Estimates for ideal, clean interfaces

According to ML-predicted r2SCAN+rVV10, Fe(110)/corundum-structured Al2O3(0001) (remark: this method failed a lab check: a work of adhesion's change between two substrates) has a work of interfacial separation per unit area of 1.65 J/m2.
At the ML-predicted r2SCAN+rVV10 level, YF3(101) [Pnma] deposited on Sr2NI(0001) [R-3m] shows an interface separation energy of 0.5 J/m2.
At the ML-predicted r2SCAN+rVV10 level, PtTe2(0001) [P-3m1] deposited on MgCu2(110) [Fd-3m] shows an interface separation energy of 1.52 J/m2.
According to ML-predicted r2SCAN+rVV10, YSi(001) [Cmcm] deposited on Tc(10-11) [P6_3/mmc] has an interface separation energy of 3.41 J/m2.
At the ML-predicted r2SCAN+rVV10 level, TaB(111) [Cmcm] deposited on MnF2(101) [P4_2/mnm] (remark: this method failed a lab check: work of separation) shows an interface separation energy of 1.77 J/m2.
At the ML-predicted r2SCAN+rVV10 level, TaN(10-10) [P-6m2] deposited on CdS(110) [F-43m] (remark: this method failed a lab check: work of separation) shows an interface separation energy of 0.46 J/m2.
According to ML-predicted r2SCAN+rVV10, Ni3Se2(10-11) [R32] deposited on Ti3AlN(100) [Pm-3m] has an interface separation energy of 2.63 J/m2.
At the ML-predicted r2SCAN+rVV10 level, Fm-3m LaSb(100) on I4/mmm NbGa3(001) shows an interface separation energy of 1.58 J/m2.
According to ML-predicted r2SCAN+rVV10, Fe(110) [Im-3m] deposited on Fe3Al2Si4(021) [Cmcm] has an interface separation energy of 4.35 J/m2.
At the ML-predicted r2SCAN+rVV10 level, Si(111) [Fd-3m] deposited on KBr(110) [Fm-3m] shows an interface separation energy of 0.63 J/m2.
At the ML-predicted r2SCAN+rVV10 level, RhTe(10-11) [P6_3/mmc] deposited on TiSe2(0001) [P-3m1] shows an interface separation energy of 0.76 J/m2.
At the ML-predicted r2SCAN+rVV10 level, WC(10-11) [P-6m2] deposited on Th3N4(01-15) [R-3m] (remark: this method failed a lab check: work of separation) shows an interface separation energy of 2.67 J/m2.
At the ML-predicted r2SCAN+rVV10 level, CuZn(110)/TiSi(110) (remark: this method has passed no lab check, and failed one on pairs that react) shows a work of interfacial separation per unit area of 2.47 J/m2.
According to ML-predicted r2SCAN+rVV10, SrSn(001) [Cmcm] deposited on Al(111) [Fm-3m] has an interface separation energy of 1.11 J/m2.
According to ML-predicted r2SCAN+rVV10, Cr3C2(101) [Pnma] deposited on NiGe(101) [Pnma] has an interface separation energy of 3.5 J/m2.
At the ML-predicted r2SCAN+rVV10 level, P42/mnm TaO2(110) on Cmc21 SrBi2Ta2O9(110) (remark: this method failed a lab check: work of separation) shows an interface separation energy of 1.05 J/m2.
At the ML-predicted r2SCAN+rVV10 level, ScPt(110) [Pm-3m] deposited on ZnO(10-10) [P6_3mc] (remark: this method failed a lab check: work of separation) shows an interface separation energy of 2.03 J/m2.
According to ML-predicted r2SCAN+rVV10, Sc3InN(110) [Pm-3m] deposited on Co2MnSi(110) [Fm-3m] has an interface separation energy of 2.56 J/m2.
At the ML-predicted r2SCAN+rVV10 level, W2C(010) [Pbcn] deposited on WB(001) [I4_1/amd] shows an interface separation energy of 5.12 J/m2.
At the ML-predicted r2SCAN+rVV10 level, NbC(100) [Fm-3m] deposited on PtCoO2(11-20) [R-3m] shows an interface separation energy of 2.07 J/m2.
According to ML-predicted r2SCAN+rVV10, CaTiO3(001) [Pnma] deposited on BaSiN2(010) [Cmce] has an interface separation energy of 0.59 J/m2.
According to ML-predicted r2SCAN+rVV10, ZnF2(101) [P4_2/mnm] deposited on MgCN2(11-20) [R-3m] has an interface separation energy of 0.98 J/m2.
According to ML-predicted r2SCAN+rVV10, TiH2(112) [I4/mmm] deposited on TiO2(110) [P4_2/mnm] (remark: this method failed a lab check: work of separation) has an interface separation energy of 1.89 J/m2.
According to ML-predicted r2SCAN+rVV10, BaAg5(0001) [P6/mmm] deposited on Al4C3(0001) [R-3m] (remark: this method failed a lab check: work of separation) has an interface separation energy of 1.27 J/m2.
According to ML-predicted r2SCAN+rVV10, MgS(100) [Fm-3m] deposited on ZnTe(110) [F-43m] has an interface separation energy of 0.23 J/m2.
At the ML-predicted r2SCAN+rVV10 level, Y5Si3(10-10) [P6_3/mcm] deposited on NbAs(101) [I4_1md] shows an interface separation energy of 2.78 J/m2.
At the ML-predicted r2SCAN+rVV10 level, Ca(001)/Ta-terminated Ta2N(0001) (remark: this method has passed no lab check, and failed one on pairs that react) shows a work of interfacial separation per unit area of 2.35 J/m2.
At the ML-predicted r2SCAN+rVV10 level, I4/mcm AgAuF4(110) on P-3m1 MgAl2C2(10-11) shows an interface separation energy of 1.9 J/m2.
At the ML-predicted r2SCAN+rVV10 level, La(001)/corundum-structured Ga2O3(0001) (remark: this method failed a lab check: a work of adhesion's change between two substrates) shows a work of interfacial separation per unit area of 2.66 J/m2.
According to ML-predicted r2SCAN+rVV10, K2HgO2(001) [I4/mmm] deposited on YCuS2(100) [Pnma] has an interface separation energy of 0.34 J/m2.
At the ML-predicted r2SCAN+rVV10 level, Pb(111) [Fm-3m] deposited on BaZrO3(110) [Pm-3m] (remark: this method failed a lab check: work of separation) shows an interface separation energy of 0.55 J/m2.
At the ML-predicted r2SCAN+rVV10 level, Ti2GaC(0001) [P6_3/mmc] deposited on CdS(0001)B [P6_3mc] (remark: this method failed a lab check: work of separation) shows an interface separation energy of 3.79 J/m2.